At the ML-r²SCAN level, Zr0.44B0.56 glass (remark: a learned potential made the glass) shows an energy of formation ΔE_f of -0.47 eV atom⁻¹. According to ML-r2SCAN+rVV10, Sn0.12Te0.53S0.35 glass (remark: a learned potential made the glass) has an energy of formation ΔE_f of -0.01 eV atom⁻¹. According to ML-r2SCAN+rVV10, amorphous Si45P41B14 oxynitride with 16% N (remark: a learned potential made the glass) has an energy of formation ΔE_f of -2.35 eV atom⁻¹. At the ML-r2SCAN+rVV10 level, HfAlOxNy glass (Hf:Al = 52:48, O:N = 69:31) (remark: a learned potential made the glass) shows an energy of formation ΔE_f of -2.84 eV atom⁻¹. According to ML-r2SCAN+rVV10, amorphous Hf55Si23Nb22 oxide (remark: a learned potential made the glass) has an energy of formation ΔE_f of -3.33 eV atom⁻¹. At the ML-r2SCAN+rVV10 level, AlSiOxNy glass (Al:Si = 50:50, O:N = 80:20) (remark: a learned potential made the glass) shows an energy of formation ΔE_f of -2.64 eV atom⁻¹. According to ML-r²SCAN, W0.77Co0.23 glass (remark: a learned potential made the glass) has an energy of formation ΔE_f of 0.36 eV atom⁻¹. At the ML-r2SCAN+rVV10 level, GeTaOxNy glass (Ge:Ta = 93:7, O:N = 76:24) (remark: a learned potential made the glass) shows an energy of formation ΔE_f of -1.44 eV atom⁻¹.